Machine-learning estimates, not calculations

crystal, functional, remark, interfacial work of separation [J m-2]
orthorhombic Zn₂SnO₄(001) [spinel (100)]/orthorhombic BaCeO₃(010) interface, ML-r²SCAN+rVV10, -, 1.85
rhombohedral PdCoO₂(0001)/orthorhombic Pd₃S(001) interface, ML-r²SCAN+rVV10, -, 3.46
Pnma IrGe(001) on Pm-3m TbZn(110), ML-r²SCAN+rVV10, -, 3.14
tetragonal CdSnP₂(110)/orthorhombic BaZnF₄(010) interface, ML-r²SCAN+rVV10, -, 0.61
CuAu-I-type MnPt(001)/α-NdB₃O₆(101̄) interface, ML-r²SCAN+rVV10, this method failed a lab check: work of separation, 1.09
I4/mcm Zr2Si(001) on Pm-3m TiRu(100), ML-r²SCAN+rVV10, -, 5.72
Pnma Ca2Ge(100) on Pnma SrCaGe(100), ML-r²SCAN+rVV10, -, 1.55
tetragonal TiAlN₂(001) [rock salt (100)]/CrB-type NiB(010) interface, ML-r²SCAN+rVV10, -, 3.62